crystal  space group  functional  remark  total magnetic moment per atom [μB per atom]
AlIn2P3  I-42m  ML-r²SCAN  -  0.000
Ca5AsSe4  Immm  ML-GGA-PBEsol  -  0.000
AgEr2CsS4  Cmcm  ML-r2SCAN+rVV10  4f moments left out  0.000
Al2BiCu  R-3m  ML-HSE  -  0.000